Machine-learning estimates, not calculations

* HfO2 (Pca21), nearest-neighbour pair of a single W atom replacing Hf and the Sc-on-Hf substitution: ML-predicted HSE06 (remark: shallow levels aren't counted) thermodynamic +1/0 level above the valence band 3.18 eV
* HfSiO4 (I41/amd), Be on Hf's site next to F on O's site: ML-estimated HSE06 (remark: shallow levels aren't counted) transition level above valence band (+2/+1) 0.23 eV
* β-Si3N4, nearest-neighbor pair of substitutional Ti on the Si sublattice and substitutional Sn on the Si sublattice: estimated HSE06 (remark: shallow levels aren't counted) -1/-2 thermodynamic level (from VBM) 4.51 eV
* α-quartz SiO2 (P3221), C on O's site next to Sr on Si's site: ML-HSE06 (remark: shallow levels aren't counted) +1/0 level relative to the VBM 3.8 eV
* theta-Al2O3, first-neighbour pair formed by one S atom in place of a host O atom and one Mn atom in an interstitial position: ML-predicted HSE06 (remark: shallow levels aren't counted) (0/-1) level measured from the valence band maximum 6.25 eV